Output of a DFT surrogate for real and hypothetical materials (not simulated directly)

When Ag2BaZn2 (#139) is calculated with ML-DFT (r2SCAN), the Im ε_inter at ħω = 1.25 eV is 30.
We ran ML-DFT (r2SCAN) on Ca3Eu2NbO12Ru2 (#1) and found that its bulk modulus under hydrostatic loading is 163 GPa.
We ran ML-r2SCAN+U on Mn2Ni2O3(O2) (P63/mmc) and found that its magnetic moment per atom is 0.00 Bohr magnetons per atom.
We ran ML-DFT (r2SCAN) on MnV2Zn2Fe8Co (P-6) and found that its absorptance averaged over the solar spectrum in the opaque limit is 39 %.